| Crystal | Symmetry | Theory | Transverse sound velocity [km s⁻¹] |
|---|---|---|---|
| Sc2BiFeS5 | Pnma | ML-r2SCAN+rVV10 | 2.64 |
| AlBiSe₃ | P2₁/m | ML-r2SCAN+rVV10 | 1.52 |
| Au₉Pd₄₂Ga₈Mg₈ | C2/m | ML-r²SCAN | 2.07 |
| PtNdGe | Pnma | ML-r²SCAN | 2.14 |
| Ir₉Sn₈Ni₂Ti₃ | P3̄ | ML-r²SCAN | 2.30 |
| IrPrSb | Pnma | ML-r²SCAN | 2.11 |
| Al₅Rh₄Ru | P4/mmm | ML-r²SCAN | 3.94 |
| CuPd₃Y₄ | Pmm2 | ML-r²SCAN | 1.94 |
| VCrF₆ | R3̄ | ML-r2SCAN+U | 3.37 |
| Mg₂Sr₅Ba₃Te₈O₂₆ | P1̄ | ML-r²SCAN | 2.48 |
| NbO(AsO4) | P4/n | ML-r²SCAN | 3.44 |
| Sc2RhZnB8 | P6/mmm | ML-r²SCAN | 5.26 |
| ZrTiBi | I4/mmm | ML-r²SCAN | 1.92 |
| AlBe₃Ti₂ | Cmmm | ML-r²SCAN | 5.36 |
| RbH₂Cl₃O₉ | P1̄ | ML-r²SCAN | 1.58 |
| Co₇FeMn₇LiTe₁₆ | P3m1 | ML-r2SCAN+rVV10 | 1.85 |
| Pb₃Bi₂Te₆ | R3̄m | ML-r2SCAN+rVV10 | 1.65 |
| RhPdYSc | Amm2 | ML-r²SCAN | 2.15 |
| Al₃BeMg₂ | R3̄m | ML-r²SCAN | 4.17 |
| La6GdAl3Co15B7 | C2 | ML-r²SCAN | 2.94 |
| AuRh₂Ta₂ | I4/mmm | ML-r²SCAN | 2.03 |
| Sc₁₂Y₂Sb₅As₃ | C2/m | ML-r²SCAN | 3.00 |
| PdRu₂Ti₃ | Pm | ML-r²SCAN | 2.85 |
| CoY6Se8 | Fm-3m | ML-r2SCAN+rVV10 | 2.72 |